Rough figures, taken from calculations and perturbed at random

Within approximate r2SCAN, Cl(i) [+1] in SnO2 (space group P42/mnm) (rutile) is found to have a long-range migration barrier (along [0 0 1]) of 0.81 eV.
Within approximate HSE06, interstitial chlorine diffusion in Ga2O3 (space group C2/m) (β-phase, charge -1) is found to have a migration barrier (along [0 1 0]) of 0.48 eV.
Within approximate r2SCAN, the +3 state of Au(i) in polar orthorhombic HfO2 is found to have a migration barrier (along [0 0 1]) of 1.79 eV.
Within approximate r2SCAN, mobile interstitial N with charge -1 in zinc-blende GaAs is found to have a rate-limiting migration barrier (in all three dimensions) of 1.65 eV.